Estimated by a model fitted to DFT

{"compound": "4H-SiC", "system": "nearest-neighbor pair of a Si atom occupying a C site and substitutional Se on the Si sublattice", "method": "surrogate HSE06", "binding energy (positive if they attract) (Fermi level at mid-gap) [eV]": 0.98}
{"compound": "wurtzite GaN", "system": "single Li atom replacing Ga in the first coordination shell of Ni at an interstitial site", "method": "surrogate HSE06", "neutral complex dissociation energy [eV]": 4.27}
{"compound": "monoclinic HfO2", "system": "P on the Hf sublattice paired with substitutional Zr on the Hf site at nearest-neighbour distance", "method": "surrogate HSE06", "binding energy (positive if they attract) (between neutral defects) [eV]": 0.04}
{"compound": "A-La2O3", "system": "In on La's site next to Mo on La's site", "method": "ML-estimated HSE06", "binding energy of the +3 complex [eV]": 0.41}